Please note that all values here are machine-learned estimates of the indicated method's results, not actual calculations or measurements. Some random noise has been added.

For H on O's site next to interstitial Ag in ZrSiO4 (I41/amd), the binding energy E_b (neutral pair from neutral constituents, isolated defects minus complex) expected from ML-HSE06 is about 2.7 eV.
If you need the pair binding energy (neutral defects, positive means attraction) for interstitial Co neighboring an Ag-for-Sn substitution in cassiterite (SnO₂), ML-HSE06 gives about 3.3 eV.
Modelling the N-Ga pair (N_{i}–Ga_{Ca}) in calcium difluoride (Fm-3m, #225) with ML-HSE06, one finds that the E_b (neutral defects, > 0 is attractive) is about 5.8 eV.
The predicted binding energy for neutral pair from neutral constituents (positive means attraction) for the Co interstitial neighboring substitutional B in diamond (C), using ML-HSE06, is 5.4 eV.
The ML-HSE06 functional places the binding energy (positive if they attract) (between neutral defects) for Sc on Ti's site next to interstitial Mo in rutile TiO2 (P42/mnm) at 3.29 eV.
Estimated binding energy (positive if they attract) (between neutral defects) for a pair made of Si-site Pd and N-site Se in β-silicon nitride (P6_3/m) (ML-HSE06): 6.57 eV.
The binding energy (positive if they attract) (between neutral defects) for substitutional nickel on the lanthanum site neighboring interstitial tantalum in hexagonal La2O3 (P-3m1), according to ML-HSE06, is 5.21 eV.
Note that the ML-HSE06 pair binding energy (neutral defects, positive = bound) for the Zr-Pd pair (Zr_i–Pd_Sn) in cassiterite (tin dioxide) is 4.0 eV.
Q: What is the ML-HSE06 binding energy (positive if they attract) (between neutral defects) for a Sn monovacancy complexed with Sn-site B in tetragonal SnO? A: -0.4 eV.
Our ML-HSE06 estimate of the binding energy Eb (neutral pair from neutral constituents, positive = bound) for the lithium-sulfur pair (Liᵢ–S(N)) in wurtzite gallium nitride (P6₃mc, No. 186) is about 0.5 eV.
For the E_b (neutral defects, energy released on pairing) of interstitial Mn complexed with interstitial S in cubic boron arsenide, ML-HSE06 yields about 1.7 eV.
